Rough figures, taken from calculations and perturbed at random

approximate HSE06 predicts that an oxygen interstitial beside an oxygen atom at an interstitial site in HfZrO4 (space group Pc) (an ordered alloy) (remark: O_i–O_i(-4) may not be converged) has a ε(0/-4) − E_V of 2.24 eV. approximate HSE06 predicts that B on Si's site next to a vacancy of C in 3C-SiC has a stabilization energy of the pair in B_Si(-1) + v_C(+2) → B_Si–v_C(+1) of 2.02 eV. approximate r2SCAN gives Be_B + V_B complex carrying total charge -4 in BN (space group F-43m) (zinc-blende) (remark: The guest and the vacancy have formal charges of one sign, so they may repel, and be kept together only by the definition) a rate-limiting migration barrier (in all three dimensions) of 3.7 eV. approximate HSE06 predicts that a La_Hf substitution next to yttrium on the hafnium site in monoclinic HfO2 (remark: the host may rearrange around La_Hf–Y_Hf(0)) has an association energy for La_Hf(0) + Y_Hf(0) → La_Hf–Y_Hf(0) of 0.91 eV. approximate HSE06 predicts that a single Fe atom replacing Ga in the first coordination shell of a single Be atom replacing Ga in β-Ga2O3 has a thermodynamic 0/-1 level above the valence band of 1.42 eV. approximate HSE06 predicts that a nearest-neighbor pair of a W_In substitution and lithium on the zinc site in crystalline InGaZnO4, with Ga and Zn ordered in rows has a fixed-charge binding energy for Li_Zn(-1) + W_In(+2) → Li_Zn–W_In(+1) of 0.9 eV. approximate HSE06 gives an extra, interstitial hydrogen atom paired with a hydrogen atom at an interstitial site in zircon (ZrSiO4) a binding energy, neutral complex from neutral partners of 3.33 eV. approximate HSE06 predicts that the V_C-H_i complex in C (space group Fd-3m) (remark: v_C–H_i(-3) may not be converged) has a transition level below conduction band (-2/-3) of 0.3 eV. approximate r2SCAN predicts that diffusing Si interstitials, q = +2 in GaN (space group P63mc) (wurtzite) (remark: In r2SCAN a form with the displaced host atom further from the guest, or the host further rearranged, lies up to 0.3 eV below the lowest compact form) has a migration barrier (within the (0 0 1) plane) of 1.44 eV. approximate HSE06 predicts that Hf on Zr's site next to Mg on Zr's site in monoclinic ZrO2 (remark: the host may rearrange around Hf_Zr–Mg_Zr(+1)) has a ε(+1/0) − E_V of 0.83 eV. approximate HSE06 gives silicon in place of one aluminum atom paired with a silicon atom occupying an aluminum site in theta-Al2O3 (space group C2/m) a thermodynamic charge transition level (0/-2) from the valence band of 6.54 eV. approximate HSE06 gives Zn on Sn's site next to interstitial H in tetragonal rutile SnO2 a charge-neutral pair binding energy of 2.84 eV.